Machine-learning estimates, not calculations

With ML-predicted r2SCAN+rVV10, we obtain for MnAs(10-10) (P6_3/mmc) on a C(111) (Fd-3m) substrate (remark: this method failed a lab check: work of separation) a work of separation of 3 J/m².
With ML-predicted r2SCAN+rVV10, we obtain for I4/mmm Ca4Sb2O(001) on Fm-3m RbBr(110) a work of separation of 0.3 J/m².
With ML-predicted r2SCAN+rVV10, we obtain for YbIn(110) (Pm-3m) on a Si(100) (Fd-3m) substrate (remark: this method failed a lab check: work of separation) a work of separation of 2.1 J/m².
With ML-predicted r2SCAN+rVV10, we obtain for TmIn3(100) (Pm-3m) on a NbB(010) (Cmcm) substrate a work of separation of 4 J/m².
With ML-predicted r2SCAN+rVV10, we obtain for ScSe(100) (Fm-3m) on a CdCN2(11-20) (R-3m) substrate (remark: this method failed a lab check: work of separation) a work of separation of 1 J/m².
Calculations on TbMg(100) (Pm-3m) on a TaTe2(20-1) (C2/m) substrate with ML-predicted r2SCAN+rVV10 yield a work of separation of 2 J/m².
Calculations on AgAlSe2(101) (I-42d) on a BAs(110) (F-43m) substrate with ML-predicted r2SCAN+rVV10 yield a work of separation of 0.8 J/m².
With ML-predicted r2SCAN+rVV10, we obtain for TiC(100) (Fm-3m) on a Nb3Al2C(110) (P4_132) substrate a work of separation of 3.2 J/m².